Surrogate-model predictions

Crystal & Theory & Work of separation [J/m²] \\
\hline
Nb5Te4 (110)/IrGe (011) interface & ML-predicted r2SCAN+rVV10 & 1.25 \\
CoPt (001)/NbSi2 (0001) interface & ML-predicted r2SCAN+rVV10 & 4.65 \\